Machine-learning estimates for known or invented materials.

| Crystal | Functional | Remark | Electron barrier [eV] |
|---|---|---|---|
| Hf5Sn3/Si(111) Schottky contact, with segregated Zn | ML-r2SCAN with HSE06 band edges | this method failed a lab check | 0.42 |
| MoNi4 on AlSb(001) | ML-r2SCAN with HSE06 band edges | this method failed a lab check | 1.04 |
| Mo2S3/O-terminated diamond(111) Schottky contact | ML-r2SCAN with HSE06 band edges | this method failed a lab check | 3.45 |
| Ti5Sn3 on SiGe(110) | ML-r2SCAN with HSE06 band edges | this method failed a lab check | 0.58 |
| Pd/Ge(110) Schottky contact | ML-r2SCAN with HSE06 band edges | this method failed a lab check | 0.65 |
| Ti3Ir/ZnSe(001) Schottky contact | ML-r2SCAN with HSE06 band edges | this method failed a lab check | 1.05 |
| NbAu2/3C-SiC(001) Schottky contact | ML-r2SCAN with HSE06 band edges | this method failed a lab check | 0.45 |
| Er on AlN(000-1) | ML-r2SCAN with HSE06 band edges | this method failed a lab check; 4f levels left out | 1.90 |
| Mo2N/ZnO(10-10) Schottky contact | ML-r2SCAN with HSE06 band edges | this method failed a lab check | 0.01 |
| TiCr2/SiGe(001) Schottky contact | ML-r2SCAN with HSE06 band edges | this method failed a lab check | 0.58 |
| V3Si on β-Ga2O3(001) | ML-r2SCAN with HSE06 band edges | this method failed a lab check | 0.06 |
| MoNi3/Ge(110) Schottky contact | ML-r2SCAN with HSE06 band edges | this method failed a lab check | 0.54 |
| CrP2 on Si(111), with segregated Ba | ML-r2SCAN with HSE06 band edges | this method failed a lab check | 0.37 |
| Y5Si3 on GaN(0001) | ML-r2SCAN with HSE06 band edges | this method failed a lab check | 0.52 |
| NiSi/6H-SiC(0001) Schottky contact | ML-r2SCAN with HSE06 band edges | this method failed a lab check | 1.21 |
| ScGa2/Ga2AsSb(001) Schottky contact | ML-r2SCAN with HSE06 band edges | this method failed a lab check | -0.04 |